Predictions of a model fitted to DFT:

With ML-r2SCAN+rVV10 with HSE06 band edges, we obtain for YN(100) [Fm$\bar{3}$m] deposited on AgCu$_2$PS$_4$(110) [Pmn2$_1$] a valence band step from AgCu$_2$PS$_4$ to YN of 0.59 eV.
Calculations on Tl$_4$TcGeHI$_7$Cl$_6$ (space group Pbam) with ML-r2SCAN+rVV10 yield an average electron effective mass of 2.67 m₀.
Calculations on single-layer Bi$_2$Se$_3$ supported on VTe$_2$ with ML-r2SCAN+rVV10 with HSE06 band edges (remark: this method failed a lab check) yield an electron barrier height of -0.43 eV.
Calculations on Au$_3$VTe$_2$O$_2$ (space group Cmm2) with ML-r²SCAN yield an ε$_s$ of 12.8.